Estimated by a model fitted to DFT

- HfSiO$_{4}$ (space group I4$_{1}$/amd), P-Y pair ($\mathrm{P_{Hf}}$–$\mathrm{Y_{Hf}}$): ML-predicted DFT-HSE06 association energy (positive means attraction) for $\mathrm{P_{Hf}}^{+}$ + $\mathrm{Y_{Hf}}^{-}$ ⇌ ($\mathrm{P_{Hf}}$–$\mathrm{Y_{Hf}}$)$^{0}$ 0.52 eV
- cubic GaAs, C-Sc pair ($\mathrm{C_{As}}$–$\mathrm{Sc_{Ga}}$): ML-DFT-HSE06 association energy (positive means attraction) for $\mathrm{C_{As}}^{-}$ + $\mathrm{Sc_{Ga}}^{0}$ ⇌ ($\mathrm{C_{As}}$–$\mathrm{Sc_{Ga}}$)$^{-}$ 0.19 eV
- 4H-SiC (space group P6$_{3}$mc), vacancy-F pair ($\mathrm{Va_{C}}$–$\mathrm{F_{i}}$): surrogate DFT-HSE06 association energy (positive means attraction) for $\mathrm{Va_{C}}^{2+}$ + $\mathrm{F_{i}}^{-}$ ⇌ ($\mathrm{Va_{C}}$–$\mathrm{F_{i}}$)$^{+}$ 2.82 eV
- ZnS (space group F-43m), Si migration by the interstitial mechanism, zinc-blende, charge 0: ML-DFT-HSE06 migration barrier 0.79 eV
- ordered Hf$_{0.5}$Zr$_{0.5}$O$_{2}$ (space group Pc), K-C pair ($\mathrm{K_{Zr}}$–$\mathrm{C_{i}}$), ordered alloy structure: estimated DFT-HSE06 association energy (positive means attraction) for $\mathrm{K_{Zr}}^{3-}$ + $\mathrm{C_{i}}^{0}$ ⇌ ($\mathrm{K_{Zr}}$–$\mathrm{C_{i}}$)$^{3-}$ 0.8 eV
- Ge-I, C-Sb pair ($\mathrm{C_{Ge}}$–$\mathrm{Sb_{Ge}}$): ML-DFT-HSE06 association energy (positive means attraction) for neutral pair from neutral constituents 0.06 eV
- m-ZrO$_{2}$, Ta-W pair ($\mathrm{Ta_{Zr}}$–$\mathrm{W_{Zr}}$): ML-estimated DFT-HSE06 (remark: shallow levels aren't counted) (0/-) thermodynamic transition level above the valence band edge 4.77 eV
- anatase (TiO$_{2}$), C-Lu pair ($\mathrm{C_{O}}$–$\mathrm{Lu_{Ti}}$): ML-predicted DFT-HSE06 association energy (positive means attraction) for neutral pair from neutral constituents 2.6 eV
- zincblende CdTe (space group F$\bar{4}$3m), $\mathrm{Va_{Cd}}$-mediated $\mathrm{Be_{Cd}}$ diffusion, charge state -2: surrogate DFT-HSE06 migration barrier 1.66 eV
- β-Si3N4 (space group P63/m), Al on Si's site next to Y on Si's site: ML-estimated DFT-HSE06 association energy (positive means attraction) for Fermi level at the conduction band minimum -0.72 eV
- BN (space group F-43m), Ba on B's site next to interstitial H: surrogate DFT-HSE06 association energy (positive means attraction) for Fermi level in the middle of the gap 2.81 eV
- zincblende ZnTe (space group F$\bar{4}$3m), $\mathrm{Va_{Zn}}$-mediated $\mathrm{Ta_{Zn}}$ diffusion, charge state -1: ML-estimated DFT-HSE06 migration barrier 1.62 eV